A fitted model's guesses for possibly hypothetical materials.

When a-B0.69Al0.31OxNy (N/(N+O) = 0.24) is calculated with ML-r²SCAN+rVV10 (remark: a learned potential made the glass), the modulus of elasticity is 84 GPa.
When a-Zn0.57Hf0.23Mg0.2O1.23 is calculated with ML-r²SCAN+rVV10 (remark: a learned potential made the glass), the modulus of elasticity is 108 GPa.
We ran ML-r²SCAN+rVV10 on a-Si0.73Y0.18Zn0.09OxNy (N/(N+O) = 0.33) (remark: a learned potential made the glass) and found that its modulus of elasticity is 119 GPa.
We ran ML-r²SCAN+rVV10 on a-Ge0.64Ta0.24Hf0.12OxNy (N/(N+O) = 0.49) (remark: a learned potential made the glass) and found that its modulus of elasticity is 111 GPa.
When amorphous Ge34As19In47 is calculated with ML-r²SCAN+rVV10 (remark: a learned potential made the glass), the modulus of elasticity is 52 GPa.
We ran ML-r²SCAN+rVV10 on a-In0.6Sn0.25Zn0.11B0.04O1.57 (remark: a learned potential made the glass) and found that its modulus of elasticity is 110 GPa.
When glassy Ti₁₂.₅Si₁₁.₅P₈O₆₈ is calculated with ML-r²SCAN+rVV10 (remark: a learned potential made the glass), the modulus of elasticity is 66 GPa.
We ran ML-r²SCAN+rVV10 on a-Si–C–N–H (17 at.% Si, 63 at.% C, 5 at.% N and 15 at.% H, 2.579 g/cm3) (remark: a learned potential made the glass) and found that its modulus of elasticity is 248 GPa.
We ran ML-r²SCAN+rVV10 on amorphous S72Hf28 oxide (remark: a learned potential made the glass) and found that its modulus of elasticity is 55 GPa.
When a-As16Ge31S36Te17 is calculated with ML-r²SCAN+rVV10 (remark: a learned potential made the glass), the modulus of elasticity is 24 GPa.
When a-H-Si-N (25 at.% Si and 25 at.% N, balance H, 2.530 g/cm3) is calculated with ML-r²SCAN+rVV10 (remark: a learned potential made the glass), the modulus of elasticity is 152 GPa.
When a-Al0.51La0.32Ta0.17O1.67 is calculated with ML-r²SCAN+rVV10 (remark: a learned potential made the glass), the modulus of elasticity is 103 GPa.